These calculated values have been blurred a little, so none is exact

formula	symmetry	system	method	remark	result
monoclinic HfO2	P21/c	1NN complex of H at an interstitial site with one H atom in an interstitial position	approximate HSE06	-	ε(0/-2) above the valence band maximum 4.85 eV
4H-SiC	-	Mg substituting for Si next to Mg at a Si site	approximate HSE06	Mg_Si–Mg_Si can rearrange into a lower defect	-2/-3 ionization level above the VBM 1.12 eV